Calculated results with some random noise added

Task: estimate the approximate HSE06 result for a vacant Be site complexed with substitutional F on the O site in wurtzite beryllium monoxide.
Answer: E_bind (positive = bound) for p-type limit, E_F = E_v 0.28 eV

Task: estimate the approximate HSE06 result for the Si self-interstitial complexed with substitutional B in elemental silicon.
Answer: (-/+) CTL below the CBM 0.57 eV

Q: What does approximate HSE06 give for substitutional Zr on the Ga site complexed with substitutional N on the O site in β-gallium sesquioxide?
A: The E_bind (positive = bound) for neutral defects is 2.27 eV.

Task: estimate the approximate HSE06 result for substitutional Y on the Hf site complexed with substitutional N on the O site in hafnium(IV) oxide (Pca2₁).
Answer: (2-/0) CTL above the VBM 2.23 eV

Task: estimate the approximate HSE06 result for C on O's site next to Mg on Al's site in α-Al2O3 (R-3c) (remark: C_O–Mg_Al(-3) has rearranged away from the named sites).
Answer: E_bind (positive = bound) for n-type limit, E_F = E_c -0.75 eV

Q: What does approximate HSE06 give for substitutional Hf on the Y site complexed with substitutional Hf on the Y site in cubic yttrium sesquioxide?
A: The (-/0) CTL above the VBM is 5.47 eV.

Task: estimate the approximate HSE06 result for interstitial F complexed with interstitial F in 4H-carborundum.
Answer: E_bind (positive = bound) for n-type limit, E_F = E_c -0.32 eV

Task: estimate the approximate HSE06 result for an oxygen divacancy in indium gallium zinc oxide (P2/m) (chemically ordered alloy).
Answer: E_bind (positive = bound) for neutral defects -0.12 eV

Q: What does approximate HSE06 give for substitutional Ti on the Zr site complexed with substitutional Sc on the Zr site in monoclinic zirconium(IV) oxide (remark: the host may rearrange around Sc_Zr–Ti_Zr(+1))?
A: The (0/+) CTL below the CBM is 4.83 eV.

Q: What does approximate HSE06 give for substitutional B on the Ga site complexed with substitutional B on the Ga site in gallium mononitride?
A: The E_bind (positive = bound) for p-type limit, E_F = E_v is 0.47 eV.

Task: estimate the approximate HSE06 result for a vacant Si site complexed with substitutional P on the Si site in alpha-quartz silicon(IV) oxide (remark: P_Si–v_Si(-3) may not be converged; v_Si(-4) may not be converged).
Answer: E_bind (positive = bound) for n-type limit, E_F = E_c 0.7 eV

Q: What does approximate r2SCAN give for diffusion of the Te_C-Va_C complex in diamond-cubic carbon (q=0) (remark: r2SCAN's barrier changed by -0.51 eV from the smaller supercell to the larger, so it may not be converged in the cell's size)?
A: The barrier to long-range migration in three dimensions is 10.98 eV.

Task: estimate the approximate r2SCAN result for H diffusing interstitially in anatase titanium(IV) oxide (q=+1).
Answer: migration barrier in the (0 0 1) plane 0.15 eV

Task: estimate the approximate HSE06 result for substitutional N on the O site complexed with substitutional N on the O site in cassiterite (tin(IV) oxide).
Answer: E_bind (positive = bound) for E_F = E_v + E_g/2 1.09 eV

Q: What does approximate HSE06 give for substitutional S on the P site complexed with antisite P on the In sublattice in indium monophosphide (remark: at or just beyond a band edge in HSE06)?
A: The (+/2+) CTL below the CBM is 1.36 eV.

Task: estimate the approximate HSE06 result for interstitial H complexed with substitutional Mg on the B site in hexagonal boron nitride.
Answer: E_bind (positive = bound) for n-type limit, E_F = E_c -0.39 eV

Task: estimate the approximate HSE06 result for Te on P's site next to interstitial H in zinc-blende GaP (F-43m).
Answer: E_bind (positive = bound) for (Te_P-Hᵢ)⁰ from Te_P⁺ + Hᵢ⁻ 1.23 eV

Q: What does approximate r2SCAN give for P diffusing interstitially in tetragonal strontium titanium trioxide (q=+5)?
A: The barrier to long-range migration in three dimensions is 2.1 eV.

Q: What does approximate HSE06 give for substitutional Y on the Hf site complexed with substitutional Sr on the Hf site in hafnium zirconate (Pc) (chemically ordered alloy)?
A: The (3-/-) CTL above the VBM is 1.15 eV.

Task: estimate the approximate HSE06 result for the O self-interstitial complexed with the O self-interstitial in bixbyite diindium trioxide.
Answer: (0/+) CTL above the VBM 0.94 eV

Task: estimate the approximate HSE06 result for diffusion of the S_O-Va_O complex in rhombohedral lanthanum aluminium oxide (q=+2).
Answer: barrier to long-range migration in three dimensions 1.38 eV

Task: estimate the approximate HSE06 result for the F self-interstitial complexed with substitutional La on the Ca site in fluorite calcium difluoride (remark: the host may rearrange around La_Ca–F_i(-1); the host may rearrange around La_Ca–F_i(-2)).
Answer: (2-/-) CTL above the VBM 9.6 eV

Task: estimate the approximate HSE06 result for a vacant Mo site complexed with substitutional Cl on the S site in 2H-moly disulfide.
Answer: (2-/-) CTL below the CBM 0.84 eV

Q: What does approximate HSE06 give for P on Ge's site next to P on Ge's site in diamond-cubic Ge (Fd-3m)?
A: The E_bind (positive = bound) for (P_Ge-P_Ge)²⁺ from P_Ge⁺ + P_Ge⁺ is -0.84 eV.

Task: estimate the approximate r2SCAN result for Ge migration by the interstitial mechanism in CdTe (F-43m) (zinc-blende, charge +2).
Answer: barrier to long-range migration in three dimensions 1.06 eV

Q: What does approximate HSE06 give for substitutional O on the N site complexed with substitutional Li on the Al site in aluminium nitride?
A: The E_bind (positive = bound) for E_F = E_v + E_g/2 is 1.9 eV.

Q: What does approximate r2SCAN give for diffusion of the Cr_Ag-Va_Ag complex in metallic silver?
A: The barrier to long-range migration in three dimensions is 0.65 eV.

Q: What does approximate HSE06 give for antisite Ga on the As sublattice complexed with antisite As on the Ga sublattice in gallium monoarsenide?
A: The E_bind (positive = bound) for p-type limit, E_F = E_v is 1.6 eV.

Task: estimate the approximate HSE06 result for Sn migration by the vacancy mechanism in ZnTe (F-43m) (zinc-blende, on Zn's site, paired with a vacancy of Zn, charge 0).
Answer: barrier to long-range migration in three dimensions 1.47 eV

Task: estimate the approximate r2SCAN result for Cr diffusing interstitially in zircon-type ZrSiO₄ (q=+3, unpaired electrons: 3).
Answer: energy barrier for migration along [0 0 1] 1.53 eV